Crystal; Method; Mass density [g/cc]
GaTaON glass (32.1 at.% Ga, 9 at.% Ta, 35.3 at.% O and 23.6 at.% N); an ML model of a learned potential; 5.49
amorphous Si51Y49 oxynitride with 40% N; an ML model of a learned potential; 4.14
Te-Si-Sb glass (5 at.% Si and 4 at.% Sb, balance Te); an ML model of a learned potential; 5.68
amorphous Ti50Si44Y6 oxide; an ML model of a learned potential; 3.22
amorphous Te20Sb26Si9S45; an ML model of a learned potential; 4.00
amorphous Si55La36Ti9 oxide; an ML model of a learned potential; 3.97
amorphous Sb65Ti26La9 oxynitride with 16% N; an ML model of a learned potential; 5.08
amorphous Al49Ta33Se18 oxide; an ML model of a learned potential; 4.74
amorphous Ge24Sb7Se69; an ML model of a learned potential; 4.14
amorphous Al57Sr31Ti7Sb5 oxide; an ML model of a learned potential; 3.56
SiScAlON glass (26.4 at.% Si, 7.1 at.% Sc, 5.9 at.% Al, 36.9 at.% O and 23.6 at.% N); an ML model of a learned potential; 2.89
SiAlLaON glass (22.7 at.% Si, 11.3 at.% Al, 3.8 at.% La, 50.4 at.% O and 11.8 at.% N); an ML model of a learned potential; 3.07
AlSiMgTiON glass (13.6 at.% Al, 13.9 at.% Si, 5.4 at.% Mg, 5.8 at.% Ti, 53.3 at.% O and 8 at.% N); an ML model of a learned potential; 2.83
Se-Sb-Ge glass (15 at.% Sb and 12 at.% Ge, balance Se); an ML model of a learned potential; 4.52
lanthanum aluminum tantalum oxide glass (Al/(La+Al+Ta) = 0.41, Ta/(La+Al+Ta) = 0.07); an ML model of a learned potential; 5.28
Te-S-Ge-As-Se glass (21 at.% S, 9 at.% Ge, 8 at.% As and 5 at.% Se, balance Te); an ML model of a learned potential; 4.82
Te-Ge-Ga-Sb glass (26 at.% Ge, 25 at.% Ga and 8 at.% Sb, balance Te); an ML model of a learned potential; 5.25
tantalum tellurium oxide glass (Te/(Ta+Te) = 0.39); an ML model of a learned potential; 5.67
aluminum strontium silicon scandium oxide glass (Sr/(Al+Sr+Si+Sc) = 0.24, Si/(Al+Sr+Si+Sc) = 0.14, Sc/(Al+Sr+Si+Sc) = 0.09); an ML model of a learned potential; 3.29
Se-Te-Sb-Si glass (34 at.% Te, 10 at.% Sb and 7 at.% Si, balance Se); an ML model of a learned potential; 4.82
Te-Ga-As glass (16 at.% Ga and 3 at.% As, balance Te); an ML model of a learned potential; 5.52
amorphous Sb88Mg12 oxide; an ML model of a learned potential; 4.32
S-Te glass (28 at.% Te, balance S); an ML model of a learned potential; 3.37
Se-Ga-Al glass (20 at.% Ga and 11 at.% Al, balance Se); an ML model of a learned potential; 4.24
amorphous As18Te16Ge8S26Se32; an ML model of a learned potential; 3.95
As-Sb glass (42 at.% Sb, balance As); an ML model of a learned potential; 5.48
Se-S-Ga glass (39 at.% S and 12 at.% Ga, balance Se); an ML model of a learned potential; 3.45
Se-Ge-Te-Si-Ga glass (24 at.% Ge, 8 at.% Te, 6 at.% Si and 5 at.% Ga, balance Se); an ML model of a learned potential; 4.16
Te-Se-Sb-Si glass (29 at.% Se, 21 at.% Sb and 12 at.% Si, balance Te); an ML model of a learned potential; 4.85
As-Si-Te-Sb glass (24 at.% Si, 24 at.% Te and 18 at.% Sb, balance As); an ML model of a learned potential; 4.80
amorphous As33Te67; an ML model of a learned potential; 5.54
S-Ge-Si-Sb glass (31 at.% Ge, 19 at.% Si and 8 at.% Sb, balance S); an ML model of a learned potential; 3.02